All results below come from a machine-learned surrogate that estimates what the named method would give; none is a calculation or measurement. Some random noise has been added.

Result for substitutional Mg at the Si(001) face beneath a layer of Li (bcc) (remark: an idealized interface), ML-predicted r²SCAN level, segregation energy per dopant atom: -3.1 eV.
In the ML-predicted r²SCAN description of the Ag(111)/LaAlO₃(101̄4) (rhombohedral perovskite structure) junction incorporating Cl at a coverage of 1/3 ML (remark: not checked against measurements), the relaxed separation energy per unit area is 0.3 J m-2.
ML-predicted HSE06 puts the binding energy (positive if they attract) (between neutral defects) for the Co-Ru pair (Co_{Ge}–Ru_{i}) in α-quartz germania at about 5.7 eV.
Method: ML-predicted HSE06; property: binding energy of the complex (neutral pair from neutral constituents, energy released on pairing); structure: a complex of a H-on-O substitution and a Sb-on-Y substitution in cubic yttrium oxide (Ia-3, No. 206); value: 4.1 eV.
ML-predicted HSE06 puts the binding energy (positive if they attract) (between neutral defects) for a Li–Cl defect pair (Li_B–Cl_N) in h-boron nitride (P63/mmc) at 8.7 eV.
Here the impurity-modified work of separation for the Re(0001)/Hf-ended SrHfO₃(010) (orthorhombic perovskite structure) stack with 0.80 ML of H between the layers (remark: this method failed a lab check: a work of adhesion's change between two substrates) is given by ML-predicted r2SCAN+rVV10 as 0.65 J m-2.
